Rough figures, taken from calculations and perturbed at random

α-quartz SiO2 in P3221, C on Si's site | approximate HSE06 (remark: some electrons of C_Si(-2) may be the host's own; the host may rearrange around C_Si(-2)) | (0/-2) defect level above the top of the valence band 8.15 eV
corundum (Al2O3), C–Hf defect pair (C(Al)–Hf(Al)) | approximate HSE06 (remark: C_Al–Hf_Al(-3) has rearranged away from the named sites; the host may rearrange around C_Al–Hf_Al(-3); C_Al–Hf_Al(-4) can rearrange into a lower defect; C_Al–Hf_Al(-4) has rearranged away from the named sites; the host may rearrange around C_Al–Hf_Al(-4); C_Al–Hf_Al(-4) may not be converged) | (-3/-4) defect level above the top of the valence band 6.38 eV